Machine-learning estimates:

[ML-r2SCANh] Cd2I5Br in Pmma: high-frequency dielectric constant = 4.5
[ML-HSE06 hybrid DFT] CsH3F4 in R-3c: high-frequency dielectric constant = 1.9
[ML-r2SCAN meta-GGA] LuOF (lutetium oxide fluoride) in P213: ε∞ (r2SCAN) = 3.3
[ML-r2SCAN meta-GGA] VCuTl2Se4 in Fddd: ε∞ (r2SCAN) = 9
[ML-r2SCAN and r2SCAN+rVV10] P2S5 in P-6: high-frequency dielectric constant = 4.4
[ML-HSE06 hybrid DFT] MgSiO3 (magnesium metasilicate) in Ibam: high-frequency dielectric constant = 2.4
[ML-r2SCAN meta-GGA] AgCu3V4Li8Se16 in P-42m: high-frequency dielectric constant = 5.0
[ML-r2SCAN and r2SCAN+rVV10] TlF3 (thallium trifluoride) in P21/m: high-frequency dielectric constant = 3.3
[ML-r2SCAN meta-GGA] VLaCa2N4 in Pmn21: high-frequency dielectric constant = 5.9
[ML-r2SCAN and HSE06] Sr3CuO4 in Cmmm: high-frequency dielectric constant = 3.8
[ML-PBEsol+U] NiCaO2 in P4/mmm: high-frequency dielectric constant = 5.6
[ML-HSE06 hybrid DFT] Zn2Pd14SO7F16 in P-1: high-frequency dielectric constant = 4.7
[ML-r2SCAN meta-GGA] Sn2Na2Se3 in C2/c: ε∞ (r2SCAN) = 8
[ML-HSE06 hybrid DFT] Zn2Lu4CO10 in P21212: high-frequency dielectric constant = 3.6
[ML-HSE06 hybrid DFT] AcCsSe2 in P212121: high-frequency dielectric constant = 4.6
[ML-r2SCAN meta-GGA] ZrRb2Se3 in Cmcm: ε∞ (r2SCAN) = 4.7
[ML-r2SCAN meta-GGA] Pt9Zn2Mg4O24 in Cmcm: high-frequency dielectric constant = 6.3
[ML-r2SCAN meta-GGA] La3TeO6Cl3 in P63/m: high-frequency dielectric constant = 4.0
[ML-r2SCAN+U and HSE06] Pd3HgCa17O24 in Pc: high-frequency dielectric constant = 4.1
[ML-HSE06 hybrid DFT] GaYSrO4 in I4mm: high-frequency dielectric constant = 3.8
[ML-HSE06 hybrid DFT] Na3AgS2 in Ibam: high-frequency dielectric constant = 3.8
[ML-HSE06 hybrid DFT] Al3HgLiSi3O12 in P-1: high-frequency dielectric constant = 2.7
[ML-HSE06+D3] ScS2 in P-3m1: high-frequency dielectric constant = 6.6
[ML-r2SCAN meta-GGA] CdPbK2Se4 in I-42m: ε∞ (r2SCAN) = 6.1
[ML-HSE06, on the structure from r2SCAN+U] Ir2Y2CO8 in C2/c: high-frequency dielectric constant = 5.2
[ML-HSE06 hybrid DFT] Ag2ZnSiS4 in P-3: high-frequency dielectric constant = 5.5
[ML-r2SCAN meta-GGA] ZnRa2TeO6 in P63mc: high-frequency dielectric constant = 4.0
[ML-r2SCAN meta-GGA] Y3Ti3CuGeRu3S16 in P21: high-frequency dielectric constant = 12
[ML-r2SCAN meta-GGA] ZnV2Mg2S4O2 in Ibca: ε∞ (r2SCAN) = 7.2
[ML-HSE06 hybrid DFT] Ba2Ti4SiSn18O30 in C2/m: high-frequency dielectric constant = 5.4
[ML-HSE06 hybrid DFT] HgCd3Mg4Ba4Se12 in Cmcm: high-frequency dielectric constant = 5.8
[ML-HSE06 hybrid DFT] AlLaCaGeO6 in R3: high-frequency dielectric constant = 3.9